Formula & Space group & Case & Theory & Remark & (0/1+) CTL above the VBM [eV] \\
\hline
Sm$_2$PuS$_5$ & Pnma & Nb dopant on a Pu site & ML-DD-RSH-CAM & further charges may be stable; 4f levels left out & 1.09 \\
Zn$_3$TeO$_2$ & No. 9 & O$_{\mathrm{Zn}}$ defect & ML-HSE & further charges may be stable & 0.46 \\